Estimated by a model fitted to DFT

{"formula": "beta-gallium oxide", "case": "(F(O) + Na(Ga)) complex", "xc": "estimated HSE", "binding energy (positive if they attract) (F_O(+1) + Na_Ga(0) → F_O–Na_Ga(+1)) [eV]": 0.96}
{"formula": "ferroelectric orthorhombic hafnium oxide", "case": "(C(O) + P(Hf)) complex", "xc": "ML-estimated HSE", "binding energy (positive if they attract) (C_O(+6) + P_Hf(+1) → C_O–P_Hf(+7)) [eV]": 0.32}
{"formula": "rutile germanium dioxide", "sg": "P4₂/mnm", "case": "(Sr(Ge) + Ti(Ge)) complex", "xc": "ML-HSE", "binding energy (positive if they attract) (Sr_Ge(0) + Ti_Ge(0) → Sr_Ge–Ti_Ge(0)) [eV]": 0.4}
{"formula": "4H-silicon carbide", "case": "(Se(C) + Coᵢ) complex", "xc": "ML-HSE", "remark": "shallow levels aren't counted", "transition level above valence band (+3/+1) [eV]": 1.51}
{"formula": "sapphire (alumina)", "case": "(La(Al) + S(O)) complex", "xc": "ML-predicted HSE", "binding energy (positive if they attract) (Fermi level at the valence band's top) [eV]": 0.92}
{"formula": "quartz (silica)", "sg": "P3₂21", "case": "(Al(Si) + Crᵢ) complex", "xc": "surrogate HSE", "binding energy (positive if they attract) (Al_Si(-1) + Cr_i(+1) → Al_Si–Cr_i(0)) [eV]": 1.41}
{"formula": "bixbyite indium oxide", "case": "tungsten hopping between interstitial positions, 3+ charge state", "xc": "ML-r²SCAN", "migration barrier [eV]": 1.71}
{"formula": "zincblende boron nitride", "case": "potassium hopping between interstitial positions, 1+ charge state", "xc": "ML-predicted r²SCAN", "migration barrier [eV]": 1.6}